Surrogate-model predictions

When the Be-Pt pair (BeSi–PtGe) in zinc-blende GeSi (F-43m, #216) (alloy in an ordered configuration) is calculated with estimated HSE06, the binding energy (energy released on pairing) for (Be<sub>Si</sub>–Pt<sub>Ge</sub>)′ formed from Be<sub>Si</sub>′′ + Pt<sub>Ge</sub><sup>•</sup> is 1.01 eV.
When the C-N pair (CO–NO) in rutile O<sub>2</sub>Sn is calculated with ML-predicted HSE06, the binding energy (energy released on pairing) for (C<sub>O</sub>–N<sub>O</sub>)<sup>•••••</sup> formed from C<sub>O</sub><sup>•••••</sup> + N<sub>O</sub><sup>×</sup> is 3.01 eV.
We ran ML-predicted HSE06 on In on Si's site next to interstitial Fe in 4H-SiC (P63mc) and found that its binding energy (energy released on pairing) for E<sub>F</sub> at the CBM is 0.15 eV.
We ran estimated HSE06 on the Ba-Ca pair (BaAl–CaAl) in w-AlN and found that its binding energy (energy released on pairing) for (Ba<sub>Al</sub>–Ca<sub>Al</sub>)<sup>•</sup> formed from Ba<sub>Al</sub><sup>•</sup> + Ca<sub>Al</sub><sup>×</sup> is 0.68 eV.
When the K-F pair (K<sub>Al</sub>–F<sub>i</sub>) in α-Al<sub>2</sub>O<sub>3</sub> is calculated with estimated HSE06 (remark: shallow levels aren't counted), the acceptor ionization energy (0/-) is 1.62 eV.
When Mo migration by the interstitial mechanism in GaSb (F-43m) (zinc-blende, charge +2) is calculated with ML-predicted HSE06, the migration barrier is 1.16 eV.
When the Na-N pair (Na<sub>Ce</sub>–N<sub>i</sub>) in fluorite CeO<sub>2</sub> is calculated with ML-predicted HSE06, the binding energy (energy released on pairing) for neutral pair from neutral constituents is 3.98 eV.
When the Mo-Zr pair (MoHf–ZrHf) in monoclinic HfO<sub>2</sub> (P2<sub>1</sub>/c, #14) is calculated with ML-estimated HSE06, the binding energy (energy released on pairing) for (Mo<sub>Hf</sub>–Zr<sub>Hf</sub>)<sup>•</sup> formed from Mo<sub>Hf</sub><sup>•</sup> + Zr<sub>Hf</sub><sup>×</sup> is -0.02 eV.
We ran ML-estimated r²SCAN on vacancy-mediated vanadium diffusion on the Rh sublattice in fcc Rh and found that its migration barrier is 1.63 eV.
We ran ML-predicted HSE06 on Ti on Zn's site next to interstitial Fe in zinc-blende ZnSe (F-43m) (remark: shallow levels aren't counted) and found that its (2+/+) CTL above the VBM is 1.15 eV.
When N migration by the interstitial mechanism in GaP (F-43m) (zinc-blende, charge 0) is calculated with ML-estimated HSE06, the migration barrier is 1.4 eV.
When the S-N pair (S<sub>O</sub>–N<sub>i</sub>) in β-Ga<sub>2</sub>O<sub>3</sub> is calculated with ML-predicted HSE06, the binding energy (energy released on pairing) for (S<sub>O</sub>–N<sub>i</sub>)<sup>•</sup> formed from S<sub>O</sub><sup>×</sup> + N<sub>i</sub><sup>•</sup> is 0.23 eV.
We ran surrogate HSE06 on the Al-Ga pair (AlCu–GaCu) in cuprite (Cu<sub>2</sub>O) and found that its binding energy (energy released on pairing) for (Al<sub>Cu</sub>–Ga<sub>Cu</sub>)<sup>×</sup> formed from Al<sub>Cu</sub><sup>×</sup> + Ga<sub>Cu</sub><sup>×</sup> is 0.06 eV.
We ran ML-r²SCAN on diffusion of the Ta<sub>B</sub>-V<sub>B</sub> complex in zinc-blende AsB (charge state -1) and found that its migration barrier is 3.74 eV.
We ran surrogate HSE06 on the Lu-P pair (LuZr–PZr) in monoclinic O<sub>2</sub>Zr (remark: shallow levels aren't counted) and found that its (2-/4-) CTL below the CBM is 0.13 eV.
We ran surrogate HSE06 on the Al-Sc pair (AlZn–ScZn) in monoclinic GaInO<sub>4</sub>Zn (P2/m, #10) (alloy in an ordered configuration) and found that its binding energy (energy released on pairing) for neutral pair from neutral constituents is -0.26 eV.